Rough figures, taken from calculations and perturbed at random

HfO2, interstitial Ni atom carrying total charge +2, polar orthorhombic, unpaired electrons: 2 by approximate r2SCAN → long-range migration barrier (along [0 0 1]) 2.1 eV
θ-Al2O3, W on interstitial sites, q = +2, unpaired electrons: 2 by approximate r2SCAN → long-range migration barrier (along [0 1 0]) 1.14 eV
In2O3 (Ia-3), Sn on interstitial sites in charge state +4, bixbyite by approximate HSE06 (remark: In r2SCAN a form with the displaced host atom further from the guest, or the host further rearranged, lies up to 0.9 eV below the lowest compact form; The r2SCAN search in 320 sites also met a path whose top is at only about 1.4 eV; The lowest form's or the saddle's largest moves, in the smaller cell and then in HSE06, add up to over 0.8 Å, so HSE06's value is less sure) → rate-limiting migration barrier (in all three dimensions) 1.49 eV
ZnO, +1 state of interstitial Pt atoms, wurtzite, unpaired electrons: 1 by approximate r2SCAN → long-range migration barrier (within the (0 0 1) plane) 0.69 eV
rhombohedral LaAlO3, N_O with a neighbouring V_O in the +1 charge state by approximate r2SCAN → migration barrier (in all three dimensions) 1.12 eV
wurtzite GaN, mobile interstitial P with charge -1 by approximate HSE06 (remark: In r2SCAN a form with the displaced host atom further from the guest, or the host further rearranged, lies up to 0.5 eV below the lowest compact form) → activation energy for migration (within the (0 0 1) plane) 2.04 eV
rhombohedral lithium metatantalate, interstitial vanadium diffusion, charge state +5 by approximate DFT-r2SCAN (remark: The lowest form's or the saddle's largest moves, in the smaller cell and then in HSE06, add up to over 0.8 Å, so HSE06's value is less sure) → 3D migration barrier 3.11 eV
La2O3, substitutional Al on the La sublattice diffusing with a La vacancy with charge -3, hexagonal by approximate HSE06 (remark: The lowest form's or the saddle's largest moves, in the smaller cell and then in HSE06, add up to over 0.8 Å, so HSE06's value is less sure) → kinetic barrier to long-range diffusion (within the (0 0 1) plane) 1.82 eV
SiC (P63mc), Cu migration by the interstitial mechanism, 4H, charge +1 by approximate HSE06 → migration barrier (in all three dimensions) 2.24 eV
GeO2 (P3121), interstitial carbon diffusion, α-quartz, charge +4 by approximate r2SCAN (remark: r2SCAN's barrier changed by +0.40 eV from the smaller supercell to the larger, so it may not be converged in the cell's size; In r2SCAN a form with the displaced host atom further from the guest, or the host further rearranged, lies up to 0.3 eV below the lowest compact form) → activation energy for migration (in all three dimensions) 1.49 eV
InP (F-43m), Sn(In) diffusing via V(In), q = -2, zinc-blende by approximate HSE06 → long-range migration barrier (in all three dimensions) 1.36 eV
bulk 2H-WSe2, Ti atom at an interstitial site with charge +2, unpaired electrons: 2 by approximate r2SCAN (remark: r2SCAN's barrier changed by -0.13 eV from the smaller supercell to the larger, so it may not be converged in the cell's size) → migration barrier (within the (0 0 1) plane) 0.87 eV
Y3Al5O12, P(i), q = +5, garnet by approximate r2SCAN → migration barrier (in all three dimensions) 2.88 eV
BN (P63/mmc), migration of interstitial Be, hexagonal, charge +2 by approximate HSE06 → hopping barrier for long-range diffusion (within the (0 0 1) plane) 0.04 eV
TiO2 (I41/amd), -4 state of Hf substituting Ti and migrating via a Ti vacancy, anatase by approximate r2SCAN (remark: The r2SCAN search in 216 sites also met a path whose top is at only about 2.3 eV) → energy barrier for diffusion (excluding formation) (within the (1 0 -1) plane) 2.52 eV
CdTe (F-43m), migration of interstitial Cl, zinc-blende, charge -1 by approximate HSE06 → migration enthalpy (in all three dimensions) 1.32 eV
Ga2O3 (C2/m), Cl migration by the interstitial mechanism, β-phase, charge +1 by approximate r2SCAN → activation energy for migration (along [0 1 0]) 0.01 eV
bulk 2H-WS2, interstitial Ar [0] by approximate HSE06 (remark: r2SCAN's barrier changed by -0.38 eV from the smaller supercell to the larger, so it may not be converged in the cell's size) → energy barrier for diffusion (excluding formation) (within the (0 0 1) plane) 1.33 eV
NiSi2, Zr on Ni moving with a neighbouring V_Ni, fluorite-type by approximate r2SCAN (remark: In r2SCAN the search met a form with two or more host atoms on other elements' sites, 2.4 eV under the path's top; The r2SCAN search in 96 sites also met a path whose top is at only about 3.2 eV) → long-range migration barrier (at least along [0 1 1]) 4 eV
MoS2, mobile interstitial N in the 0 charge state, bulk 2H, unpaired electrons: 1 by approximate r2SCAN → diffusion barrier (within the (0 0 1) plane) 2.25 eV
ZnS (F-43m), H interstitial in the -1 charge state, zinc-blende by approximate r2SCAN → energy barrier for diffusion (excluding formation) (in all three dimensions) 1.19 eV
SnO2, Y(Sn) diffusing via V(Sn) with charge -5, rutile by approximate r2SCAN (remark: r2SCAN's barrier changed by -0.40 eV from the smaller supercell to the larger, so it may not be converged in the cell's size; The guest and the vacancy have formal charges of one sign, so they may repel, and be kept together only by the definition) → activation energy for migration (in all three dimensions) 2.39 eV
GaSb, F interstitial [-1], zinc-blende by approximate r2SCAN → rate-limiting migration barrier (in all three dimensions) 0.53 eV
zinc-blende GaP, S substituting P and migrating via a P vacancy [+2] by approximate r2SCAN (remark: The guest and the vacancy have formal charges of one sign, so they may repel, and be kept together only by the definition) → rate-limiting migration barrier (in all three dimensions) 2.42 eV
rhombohedral YOF, diffusing Ga interstitials, q = +3 by approximate r2SCAN (remark: In r2SCAN a form with the displaced host atom further from the guest, or the host further rearranged, lies up to 0.4 eV below the lowest compact form; In r2SCAN the search met a form with two or more host atoms on other elements' sites, 2.1 eV under the path's top) → long-range migration barrier (within the (0 0 1) plane) 2.37 eV
bixbyite Y2O3, C(O) diffusing via V(O) in charge state -2 by approximate r2SCAN (remark: At the highest saddle the closed shell isn't the lowest electronic state) → migration energy (in all three dimensions) 2.32 eV
rock-salt ZrN, O(i) by approximate r2SCAN → migration enthalpy (in all three dimensions) 2.52 eV
Si, -1 state of vacancy-assisted B on Si sites (with V_Si), diamond-cubic, unpaired electrons: 2 by approximate r2SCAN → migration barrier (in all three dimensions) 2.47 eV
C (Fd-3m), interstitial germanium diffusion, diamond-cubic, charge +2 by approximate r2SCAN → migration barrier (in all three dimensions) 4.97 eV
HfZrO4 (Pc), C migration by the interstitial mechanism, ordered ferroelectric, charge +4 by approximate HSE06 → migration barrier (along [1 0 0]) 0.68 eV
Ge (Fd-3m), Te migration by the vacancy mechanism, diamond-cubic, on Ge's site, paired with a vacancy of Ge, charge -2 by approximate r2SCAN → activation energy for migration (in all three dimensions) 1.67 eV
ZrO2 (P21/c), In hopping via vacancies, monoclinic, on Zr's site, paired with a vacancy of Zr, charge -5 by approximate HSE06 (remark: The guest and the vacancy have formal charges of one sign, so they may repel, and be kept together only by the definition) → migration enthalpy (along [0 0 1]) 2.52 eV